B6AsP5 in P3m1, (01-11) surface | ML-r2SCAN meta-GGA | ionization energy: 5.40 eV
Cd2GaAsS2 in Imm2 | ML-HSE06 hybrid DFT | estimated band gap: 1.49 eV